monoclinic Lu$_{3}$NSe$_{3}$ [#14]
functional: ML-r²SCAN+rVV10
electron effective mass: 1.08 mₑ

triclinic Fr$_{2}$Cs$_{4}$Zr$_{2}$OF$_{12}$ [#2]
functional: ML-r2SCAN
electron effective mass: 0.58 mₑ

orthorhombic Li$_{5}$AlZnCO$_{7}$ [#20]
functional: ML-r2SCAN
electron effective mass: 0.65 mₑ

Cs3RbLi2Pa2Te8 [P1, #1]
functional: ML-r²SCAN+rVV10
electron effective mass: 13.1 mₑ